Estimated by a model fitted to DFT

| compound | method | remark | work of separation [J/m²] |
|---|---|---|---|
| TiN(100) (Fm-3m) deposited on YbSi2(11-20) (P6/mmm) | ML-r2SCAN+rVV10 | - | 1.13 |
| Sn(101) (I41/amd) deposited on Nb21S8(100) (I4/m) | ML-r2SCAN+rVV10 | - | 2.21 |
| FeRh(110) (Pm-3m) deposited on BaSe3(100) (P-421m) | ML-r2SCAN+rVV10 | this method failed a lab check: work of separation | 2.46 |
| I4/mmm TiH2(112) on I41/amd WB(001) | ML-r2SCAN+rVV10 | - | 3.11 |
| Pm-3m PrMg(100) on Fm-3m VN(100) | ML-r2SCAN+rVV10 | - | 2.23 |
| P4/mmm NbRu(101) on Pm-3m TiRu(111) | ML-r2SCAN+rVV10 | - | 4.58 |
| Im-3m Nb(111) on F-43m TiNiSn(110) | ML-r2SCAN+rVV10 | this method failed a lab check: work of separation | 3.55 |
| P63/mmc V2AlC(0001) on P-3m1 CaZn2As2(0001) | ML-r2SCAN+rVV10 | this method failed a lab check: work of separation | 2.74 |
| Ta(100) (Im-3m) deposited on NbIr3(111) (Pm-3m) | ML-r2SCAN+rVV10 | - | 5.09 |
| WTe2(001) (Pmn21) deposited on Pt2Si(101) (I4/mmm) | ML-r2SCAN+rVV10 | - | 0.87 |
| LaAlO3(110) (Pm-3m) deposited on Ba3SiO5(112) (I4/mcm) | ML-r2SCAN+rVV10 | - | 0.69 |
| Th(100) (Fm-3m) deposited on MgI2(0001) (P-3m1) | ML-r2SCAN+rVV10 | this method failed a lab check: work of separation | 0.33 |